formula  symmetry  method  remark  result
aluminum antimonide/Ga0.0625In0.9375As heterojunction, coherently strained to (001)-oriented AlSb  -  ML-HSE06 with spin–orbit coupling  this method failed a lab check  conduction band offset (In0.9375Ga0.0625As relative to AlSb) -1.49 eV
LiSc2Cu  F-43m, no. 216  ML-r²SCAN  -  formation energy per atom 0.01 eV atom⁻¹
W18MoS35  P3m1, no. 156  ML-r²SCAN  -  predicted band gap 1.01 eV
Er3WN3  P4/nmm, no. 129  ML-PBEsol with spin–orbit coupling  -  resistivity ρ at 300 K 32.4 micro-ohm cm